None of the values below was calculated or measured; each is a machine-learned estimate of what the named method would yield. Some random noise has been added.

In the case of a single Cu interstitial at the interface of ZrW2 (relaxed from COD 1540828) on Si(110) (remark: an idealized interface), the bulk-to-interface segregation energy from ML-predicted r²SCAN is -2.4 eV.
The value we adopt for the ML-predicted r²SCAN segregation energy (dopant energy at the best interface site minus that inside the semiconductor) of Zn at a site normally held by Si located at the Si(110)/Re (hcp) boundary (remark: an idealized interface) is about -3.0 eV.
The ML-predicted r²SCAN prediction for the interface segregation energy (lowest-energy interface site minus semiconductor bulk site) of In at a site normally held by Ge at an interface site in the ScPd3/Ge(111) stack (remark: an idealized interface) is about -1.0 eV.
Result for substitutional B in the interfacial region of W/Si(110) (remark: an idealized interface), ML-predicted r²SCAN level, segregation energy (negative when the best interface site is more stable than a site inside the semiconductor): about -1.27 eV.
[ML-predicted r²SCAN] The segregation energy (negative when the best interface site is more stable than a site inside the semiconductor) for one Al atom in an interstitial position at the interface that Si(111) forms with ScPt3 (remark: an idealized interface) is -3.2 eV.
